Rough figures, taken from calculations and perturbed at random

approximate HSE06 predicts that the O<sub>i</sub>-C<sub>N</sub> complex in beta-Si<sub>3</sub>N<sub>4</sub> has an E(+1/0) - E<sub>VBM</sub> of 1.79 eV.